Q: What does ML-r2SCAN+rVV10 give for Mg(0001) on Al2SiO5(101) (andalusite structure) (remark: this method failed a lab check)?
A: The work of separation is 0.71 J/m².

Task: estimate the ML-DFT-r2SCAN result for RbHg2AlTe4 (P3121) (temperature: 300).
Answer: mean lattice thermal conductivity with one isotope of each element at 300 K by the Boltzmann equation in r2SCAN 0.322 W/(m K)

Q: What does ML-DFT-r2SCAN give for triclinic C5H6ClN3O3 (P-1)?
A: The formation energy is -0.30 eV per atom.

Task: estimate the ML-r2SCAN+rVV10 result for KBa8Na7Sr24As24 (P1).
Answer: shear modulus 20.7 GPa